Learned estimates of DFT results

ML-DFT-r2SCAN run on Pd3W/Al2O3 interface, interfacial oxygen 7 nm⁻² (remark: a learned potential made the glass) finished: W_sep (unrelaxed) = 1.99 J/m²
ML-DFT-r2SCAN run on Y3Zn/ZrO2 interface, interfacial oxygen 2 nm⁻² (remark: a learned potential made the glass) finished: W_sep (unrelaxed) = 4.65 J/m²
ML-DFT-r2SCAN run on Al3Ni/Al2O3 interface, interfacial oxygen 7 nm⁻² (remark: a learned potential made the glass) finished: W_sep (unrelaxed) = 2.79 J/m²
ML-DFT-r2SCAN run on Mo3Sr/HfSiO4 interface (remark: a learned potential made the glass) finished: W_sep (unrelaxed) = 2.07 J/m²